Task: estimate the ML-r2SCAN+U result for YCoB₂O₆ (P1̄) (T/K = 300).
Answer: lattice thermal diffusivity 4.2 mm²/s

Task: estimate the ML-r2SCAN result for PtN₂ (Pnnm) (T/K = 300).
Answer: lattice thermal diffusivity 68 mm²/s

Q: What does ML-r2SCAN+rVV10 give for ordered BaTe₀.₈S₀.₂ (C2/c) (T/K = 300)?
A: The lattice thermal diffusivity is 3.25 mm²/s.

Task: estimate the ML-r2SCAN result for Cs3TaV2S9 (Pccn) (at 300 K).
Answer: lattice thermal diffusivity 0.354 mm²/s

Q: What does ML-r2SCAN give for Cu2BiAlSe4 (I-42m) (at 300 K)?
A: The lattice thermal diffusivity is 0.72 mm²/s.

Task: estimate the ML-r2SCAN result for Zr₃O₃As₂ (Cm) (T/K = 300).
Answer: lattice thermal diffusivity 3.45 mm²/s

Task: estimate the ML-r2SCAN result for BeB₁₀C₄ (C2) (T/K = 300).
Answer: lattice thermal diffusivity 34.8 mm²/s

Q: What does ML-r2SCAN give for BeCdS2 (I41/a) (at 300 K)?
A: The lattice thermal diffusivity is 2.59 mm²/s.

Q: What does ML-r2SCAN give for LiCoS₂ (P1) (T/K = 300)?
A: The lattice thermal diffusivity is 2.43 mm²/s.

Q: What does ML-r2SCAN give for SrB₂C₂ (I4/mcm) (T/K = 300)?
A: The lattice thermal diffusivity is 17.9 mm²/s.

Q: What does ML-r2SCAN+rVV10 give for CdSnAs2 (I-42d) (at 300 K)?
A: The lattice thermal diffusivity is 5.6 mm²/s.

Task: estimate the ML-r2SCAN result for Li₃YAs₂ (P3̄m1) (T/K = 300).
Answer: lattice thermal diffusivity 2.08 mm²/s

Task: estimate the ML-r2SCAN result for SrNb₂O₆ (C222₁) (T/K = 300).
Answer: lattice thermal diffusivity 1.04 mm²/s

Task: estimate the ML-r2SCAN result for SrO₂ (I4/m) (T/K = 300).
Answer: lattice thermal diffusivity 2.09 mm²/s

Q: What does ML-r2SCAN give for Ca₄OF₆ (P6₃mc) (T/K = 300)?
A: The lattice thermal diffusivity is 1.19 mm²/s.

Q: What does ML-r2SCAN give for AgCoS2 (P63/mmc) (at 300 K)?
A: The lattice thermal diffusivity is 11.6 mm²/s.